{"compound": "Al(110) [Fm-3m] on CoGa2O4(110) [Fd-3m]", "method": "ML-r2SCAN+rVV10", "shortest distance across [Å]": 1.73}
{"compound": "SnSe2(0001) [P-3m1] on Au(100) [Fm-3m]", "method": "ML-r2SCAN+rVV10", "shortest distance across [Å]": 2.57}